Note: every value here is a machine-learned estimate of the named method's result; none was calculated or measured. Some random noise has been added.

Applied to a single Ru interstitial at an interface site in the LaGe/Si(111) stack (remark: an idealized interface), surrogate DFT (r2SCAN) gives the segregation energy per atom (most stable interface position minus a position inside the semiconductor) as -2.2 eV.
Within surrogate DFT (r2SCAN), the interface segregation energy (referenced to the dopant inside the semiconductor, negative if the best interface site attracts it) for interstitial C where EuSi2 meets Si(100) (remark: an idealized interface) comes to about -3.5 eV.
When interstitial N at the boundary between Si(110) and a film of Ta (remark: an idealized interface) is treated with surrogate DFT (r2SCAN), the interfacial segregation energy (energy at the preferred interface site, taking the semiconductor interior as zero) is -2.0 eV.
The surrogate DFT (r2SCAN) prediction for the solute segregation energy (energy with the dopant at its preferred interface site less that with it in the semiconductor) of a single Cr interstitial at the Be5Au/Si(100) interface (remark: an idealized interface) is about -0.93 eV.
We report the surrogate DFT (r2SCAN) segregation energy (dopant energy at the best interface site minus that inside the semiconductor) for the NiSb/Ge(100) interface with the Cr_i defect (remark: an idealized interface) as about -2.36 eV.
For the S-on-Si substitution at the interface of Si(100) with an overlayer of ZrGe (remark: an idealized interface), surrogate DFT (r2SCAN) gives the solute segregation energy (energy with the dopant at its preferred interface site less that with it in the semiconductor) as -2.79 eV.
With surrogate DFT (r2SCAN), the solute segregation energy (energy with the dopant at its preferred interface site less that with it in the semiconductor) for interstitial O placed at the Nb-on-Ge(111) interface (remark: an idealized interface) is -1.3 eV.
For Te substituting for Si at the interface that Si(100) forms with WB (remark: an idealized interface), the segregation energy per dopant atom expected from surrogate DFT (r2SCAN) is -1.7 eV.
For substitutional Bi located at the Si(111)/Zn boundary (remark: an idealized interface), the segregation energy (best interface site versus semiconductor bulk, negative values favour pile-up) expected from surrogate DFT (r2SCAN) is -1.4 eV.
Evaluating the segregation energy per atom (most stable interface position minus a position inside the semiconductor) for Sb on the Si sublattice at the junction of Cu and Si(110) (remark: an idealized interface) with surrogate DFT (r2SCAN) gives -0.8 eV.
Estimated interfacial dopant segregation energy for a single N atom replacing Si at the boundary between Si(100) and a film of Nb3Ge (remark: an idealized interface) (surrogate DFT (r2SCAN)): about -2.93 eV.
